# Estimates from a network trained on simulations for possibly hypothetical materials (not first-principles results)

formula & space group & case & method & remark & result \\
\hline
P42/mnm CoGa3(001) on top of P4/mmm Ca3BN3(110) & - & - & ML-r2SCAN+rVV10 & this method failed a lab check & work of separation W_sep 1.56 J m-2 \\
crystalline NbZrC2 on amorphous HfO2 & - & - & ML-r²SCAN & a learned potential made the glass & unrelaxed W_sep 1.71 J m-2 \\
Ca15Na6K3Si13S27 & P21 & - & ML-r²SCAN & - & high-frequency dielectric constant ε∞ (r2SCAN) 5.59 \\
Cs2Mo4O13 & P-1 & - & ML-r²SCAN & without LO-TO splitting & highest phonon wavenumber at q = 0 (without LO–TO splitting) 987 cm-1 \\
SnAl4GdSr2KO12 & C2/c & - & ML-HSE06 & - & high-frequency relative permittivity 2.95 \\
junction between YScO3 and K0.5Ag0.5Nb0.75Sb0.25O3, strained to SrZrO3 (001) & - & - & an ML model of a dielectric-dependent hybrid + spin-orbit coupling & this method failed a lab check & conduction band offset ΔEc (positive if lower in YScO3) -3.18 eV \\
ScSr2SbO6 & I222 & at T = 300 K & ML-r²SCAN & - & isotopically pure lattice thermal conductivity 2.65 W m-1 K-1 \\
amorphous SiO2/HfO2 with an oxide layer of 50% Ba and 50% Zr, at 3.6×10¹⁴ cations/cm² & - & - & ML-r²SCAN & a learned potential made the glass; this method failed a lab check; the HfO2 is largely crystalline & Vt shift -0.860 V \\